Properties predicted by machine learning for possibly hypothetical materials (not first-principles results):

Q: What does ML-r²SCAN give for triclinic Mg8TeSe3O4 (P1) (remark: without LO-TO splitting)?
A: The top optical phonon is 565 cm-1.